Predictions of a model fitted to DFT for materials that may not exist (not calculations)

ML-r²SCAN+rVV10 predicts that Ca and Ba on each other's sites in Ba2CaP4 [Fdd2] (charge: 0) has an antisite pair formation energy (nearby sites) of 0.12 eV.
ML-r²SCAN predicts that Cu and Rh on each other's sites in TaZnCuSiRh7 [R-3m] (charge: 0) has an antisite pair formation energy (nearby sites) of -0.12 eV.